CsLi2SbS4 [I-42m] by ML-r²SCAN+rVV10 => shear modulus of elasticity 13.0 GPa